# ML estimates for possibly hypothetical materials (not simulated directly)

ML-r²SCAN run on CaB₂C₈ (Ima2), temperature: 300 finished: r2SCAN-BTE orientationally averaged lattice thermal conductivity at 300 K in the isotopically pure limit = 54 W/(m·K)
ML-r²SCAN run on solid solution of chlorine in molybdenum at a temperature of 650 K finished: ΔG_seg at grain boundaries = -2.24 eV
ML-r²SCAN+rVV10 run on C₂₂H₂₀CuBr₄O₆ (P1̄) finished: G-modulus = 6.3 GPa
ML-r²SCAN run on NaBaYWO6 (F-43m) finished: G-modulus = 76 GPa
ML-r²SCAN run on Mg₂WMoN₄ (Pmn2₁) finished: G-modulus = 131 GPa
ML-r²SCAN run on a-SiO₂/a-HfO₂ heterostructure with a ternary oxide interlayer of 75 cation% Ga and 25 cation% P (remark: a learned potential made the glass; this method failed a lab check; the HfO2 is largely crystalline) finished: Vth change = -0.002 V
an ML model of a dielectric-dependent hybrid with spin–orbit coupling run on β-In0.5Ga1.5O3/β-Al1.5Ga0.5O3 on β-Ga2O3(001) (remark: this method failed a lab check) finished: VBM of β-In₀.₅Ga₁.₅O₃ relative to β-Al₁.₅Ga₀.₅O₃ = 0.42 eV
ML-GGA-PBEsol run on Ta₂Ni₈Ge₄Pd (Fddd) finished: B_0 = 212 GPa
ML-r²SCAN+rVV10 run on P₂TeSe₂ (P2₁2₁2₁), (101) face, from the bulk band edges finished: ionisation energy = 5.47 eV
ML-r²SCAN run on GeSi4Se6 (F-43m) finished: B_0 = 34.3 GPa
ML-r²SCAN+rVV10 with HSE06 band edges run on interface between Hf(0001) and Ta₂O₅(100) (B-type pentoxide type) finished: Schottky barrier height for electrons = 0.73 eV
ML-r²SCAN run on Ti2CoAl3 (R-3m) finished: G-modulus = 100 GPa
ML-r²SCAN run on SrPd6Bi4 (P-6m2) finished: formation energy from the elements = -0.40 eV/atom
ML-r²SCAN+rVV10 run on Ba₂Cd₂As₂S (R3̄m), neutral S vacancy, S-rich finished: defect formation enthalpy ΔH_f = 5.05 eV
ML-r²SCAN run on AgNiScF₆ (P3̄1c), (101̄2) face, from the bulk band edges finished: ionisation energy = 6.66 eV
ML-r²SCAN+rVV10 run on PtSe₂ monolayer/NiSi₂(110) finished: unrelaxed W_sep = 0.50 J m-2
ML-r²SCAN+rVV10 run on Ba₆Bi₂SbN (P2₁/c) finished: CBM effective mass = 0.29 m_e
ML-HSE run on SrCaMn(SiO₄)₂ (P1̄) finished: clamped-ion dielectric permittivity ε(∞) = 3.54
an ML model of the study of a defect (r²SCAN, against HSE06's band edges) run on CaZn₇Te₈ (Cm), interstitial Mg (remark: further charges may be stable) finished: formation energy of the defect with the Fermi level at mid-gap, under growth conditions that favour it = 1.50 eV
ML-r²SCAN run on O-terminated diamond(111)/Ti₃Pt₅ interface finished: γ_int = -4.47 J m-2
ML-r²SCAN run on Si₀.₆₁Al₀.₂₄La₀.₀₉Y₀.₀₆O₁.₆₄₇N₀.₁₀₅ glass (remark: a learned potential made the glass) finished: estimated bandgap energy with band tails included = 3.91 eV
ML-r²SCAN+rVV10 run on AgZn2InSe4 (P21/c), In and Zn on each other's sites, charge: 0 finished: close anti-site pair energy = 0.18 eV
ML-r²SCAN run on Zr₅₃Si₄₇ glass (remark: a learned potential made the glass) finished: mass density ρ_m = 5.50 g/cm3
ML-r²SCAN run on Mg₄V₂CoAu₂ (Amm2) finished: plasma frequency ω_p = 2.57 eV